# Values estimated by a neural network for real and hypothetical materials (not calculations)

Compound, Theory, GB segregation free energy [eV]
Br solute in Cu at 550 K, ML-r2SCAN meta-GGA, -1.14
B solute in Al at 750 K, ML-r2SCAN meta-GGA, -0.77
B solute in Al at 450 K, ML-r2SCAN meta-GGA, -0.86
Re solute in Pt at 600 K, ML-r2SCAN meta-GGA, -0.01
Pb solute in Ir at 900 K, ML-r2SCAN meta-GGA, -1.27
B solute in Ti at 500 K, ML-r2SCAN meta-GGA, -0.42
H in Ti at 650 K, ML-r2SCAN meta-GGA, 0.01
In in hcp Co at 750 K, ML-r2SCAN meta-GGA, -0.59